Machine-learning estimates, not calculations

compound, symmetry, case, theory, remark, result
alpha-Al2O3, R-3c, Mg on Al's site next to interstitial C, ML-predicted HSE, -, "E_bind ((Mg_Al–C_i)′ formed from Mg_Al′ + C_i^{×}, positive if bound) 0.33 eV"
4H-SiC, P63mc, Pt on Si's site next to Si on C's site, estimated HSE, shallow levels aren't counted, (2−/3−) charge transition level below the CBM 0.01 eV